Estimates from a network trained on simulations for known or invented materials (not calculations)

According to ML-r²SCAN+U, Tl7V8N2O28 in #146 has a mh* of 10.1 mₑ.
According to ML-r²SCAN+rVV10 with HSE06 band edges, F replacing O (F_O) in molybdenum trioxide in #11 (remark: further charges may be stable) has an acceptor level (0/1−) above Ev of 3.09 eV.